Surrogate-model predictions

Task: estimate the surrogate HSE06 result for Zn on the Si site next to a Cu atom at an interstitial site in SiGe, ordered as zinc blende (the real alloy is random).
Answer: charge-neutral pair binding energy 1.73 eV

Q: What does ML-HSE06 give for the P_O-Sn_Zr complex in zircon, ZrSiO4 (remark: shallow levels aren't counted)?
A: The ε(-1/-3) measured down from the conduction band edge is 0.97 eV.

Task: estimate the ML-predicted HSE06 result for a nearest-neighbor pair of a Cu_i interstitial and Mo at a Ga site in zinc-blende GaAs.
Answer: binding energy (positive if they attract) (between neutral defects) 0.95 eV

Task: estimate the surrogate r2SCAN result for Fe interstitial in charge state 0 in HfZrO4 (Pc) (ordered ferroelectric).
Answer: migration enthalpy 1.11 eV

Q: What does estimated HSE06 give for the As_O-N_i complex in rutile TiO2 (remark: shallow levels aren't counted)?
A: The transition level above valence band (+8/+6) is 0.87 eV.

Task: estimate the ML-HSE06 result for the -5 state of Na(Ga) diffusing via V(Ga) in GaN (wurtzite).
Answer: kinetic barrier to long-range diffusion 2.28 eV

Q: What does estimated HSE06 give for one B atom in place of a host Si atom next to an interstitial Cu atom in α-quartz SiO2 (remark: shallow levels aren't counted)?
A: The transition level above valence band (+1/0) is 2.74 eV.

Task: estimate the ML-estimated HSE06 result for Mo on Be's site next to interstitial Be in wurtzite BeO.
Answer: fixed-charge binding energy for Mo_Be(-2) + Be_i(-2) → Mo_Be–Be_i(-4) 1.55 eV

Q: What does surrogate HSE06 give for substitutional Al on the O site and a single Ca atom replacing Al side by side in corundum (Al2O3) (remark: shallow levels aren't counted)?
A: The transition level above valence band (+2/0) is 4.3 eV.

Q: What does ML-HSE06 give for the Al_B-Fe_i complex in cubic BN (remark: shallow levels aren't counted)?
A: The transition level above valence band (0/-1) is 5.33 eV.

Task: estimate the ML-estimated HSE06 result for a defect pair of the vanadium interstitial and substitutional S in diamond-cubic Ge.
Answer: complex binding energy (Fermi level at the valence band maximum, positive if bound) 0.35 eV

Task: estimate the estimated HSE06 result for the Zr_Si-O_i complex in β-Si3N4 (remark: shallow levels aren't counted).
Answer: transition level above valence band (0/-2) 2.33 eV

Task: estimate the ML-predicted HSE06 result for In occupying one W site immediately neighbouring N at a site normally held by Se in 2H-WSe2 (remark: shallow levels aren't counted).
Answer: -1/-2 level relative to the VBM 0.68 eV

Q: What does estimated HSE06 give for Ta replacing a Hf atom next to a K_i interstitial in monoclinic HfO2?
A: The binding energy (positive if they attract) (Ta_Hf(-1) + K_i(+1) → Ta_Hf–K_i(0)) is 0.56 eV.

Task: estimate the ML-predicted HSE result for the vanadium interstitial complexed with a substitutional S atom in diamond cubic Si (remark: shallow levels aren't counted).
Answer: (2+/+) CTL below the CBM 1.1 eV

Task: estimate the ML-estimated HSE06 result for Mg on Mo's site next to Zr on Mo's site in bulk 2H-MoS2.
Answer: complex binding energy, Mg_Mo(0) + Zr_Mo(-2) + h⁺ → Mg_Mo–Zr_Mo(-1) 0.92 eV

Q: What does ML-predicted r2SCAN give for Mg(i) carrying total charge +2 in SiC (F-43m) (3C)?
A: The migration barrier is 2.44 eV.

Q: What does ML-estimated HSE06 give for an aluminum atom occupying a titanium site beside substitutional silver on the titanium sublattice in tetragonal SrTiO3 (I4/mcm)?
A: The charge-neutral pair binding energy is 0.61 eV.

Task: estimate the ML-predicted HSE06 result for interstitial F and B occupying one Si site on neighbouring sites in sinoite (Si2N2O) (remark: shallow levels aren't counted).
Answer: transition level above valence band (0/-1) 2.19 eV

Task: estimate the ML-predicted HSE06 result for Te substituting for O immediately neighbouring the Li_i defect in rutile SnO2 (P42/mnm).
Answer: binding energy (positive if they attract) (Te_O(+4) + Li_i(+1) → Te_O–Li_i(+5)) -0.73 eV

Q: What does ML-estimated HSE06 give for substitutional C on the O sublattice paired with substitutional W on the Ge sublattice in quartz-type GeO2?
A: The pair binding energy (C_O(-2) + W_Ge(0) → C_O–W_Ge(-2)) is 1.21 eV.

Task: estimate the surrogate HSE06 result for C in place of one Zn atom paired with Sr in place of one Zn atom in wurtzite ZnO.
Answer: association energy for C_Zn(+2) + Sr_Zn(0) → C_Zn–Sr_Zn(+2) 0.6 eV

Task: estimate the estimated r2SCAN result for interstitially diffusing S with charge +2 in ZrO2 (P42/nmc) (tetragonal).
Answer: migration barrier 1.51 eV

Q: What does ML-HSE06 give for boron at a gallium site paired with a N_i interstitial in beta-Ga2O3 (C2/m)?
A: The binding energy (positive if they attract) (B_Ga(0) + N_i(+1) → B_Ga–N_i(+1)) is 0.99 eV.

Q: What does ML-predicted HSE06 give for C on O's site next to interstitial N in hexagonal La2O3 (P-3m1) (remark: shallow levels aren't counted)?
A: The E(0/-1) − E_VBM is 3.47 eV.

Task: estimate the ML-estimated HSE06 result for the first-neighbour pair formed by Re substituting for C and the H_i defect in diamond.
Answer: pair binding energy at total charge 0 3.06 eV

Task: estimate the surrogate HSE06 result for iron at an aluminum site next to a silicon atom occupying an aluminum site in zinc-blende AlAs.
Answer: binding energy (positive if they attract) (Fe_Al(0) + Si_Al(+1) → Fe_Al–Si_Al(+1)) 0.08 eV

Q: What does ML-predicted HSE06 give for Y occupying one In site and Y at a site normally held by In side by side in c-In2O3?
A: The binding energy (Fermi level at the conduction band's bottom) is -0.02 eV.

Task: estimate the ML-estimated r2SCAN result for interstitial Ru diffusion in LiTaO3 (R3c) (rhombohedral, charge +1).
Answer: hopping barrier for long-range diffusion 1.77 eV

Task: estimate the ML-predicted HSE06 result for Cu on Al's site next to Ga on O's site in rhombohedral LaAlO3 (R-3c).
Answer: complex binding energy for total charge +3 2.77 eV

Q: What does ML-predicted HSE06 give for the Ga_Ce-Mg_Ce pair in ceria (CeO2) (Fm-3m) (remark: shallow levels aren't counted)?
A: The transition level above valence band (-1/-3) is 1.39 eV.

Task: estimate the surrogate HSE06 result for the Cu_W-Ta_W pair in bulk 2H-WS2 (remark: shallow levels aren't counted).
Answer: CBM-referenced depth of ε(-2/-3) 0.22 eV